A fitted model's guesses for known or invented materials.

When K₂ThRh₂S₆ (space group C2/m, monoclinic) is calculated with ML-r2SCAN, the valence-band hole effective mass is 2.84 m_e.